Estimates, from a fitted model

Columns: ML-estimated refractive index; ML-estimated band gap [eV]; ML-estimated high-frequency relative permittivity; ML-estimated thermal conductivity [W/(m K)]
Na8GeO6 | 1.6 3.5 2.5 2.91
Ba3SiO4F2 | 1.7 5.6 3.0 1.41
Ba0.57Ca1.43C2O6 | 1.6 6.6 2.7 1.42
CaZrGe3O9 | 1.8 5.3 3.2 2.79
Ga1.13Fe0.87S3 | 2.8 1.4 7.1 3.71
Li4SnO3 (Cc) | 2.0 3.5 3.9 4.31
ZnH4Se2F2 | 1.8 3.9 3.2 1.37
YbP3H6Se6 | 2.3 1.8 5.1 1.78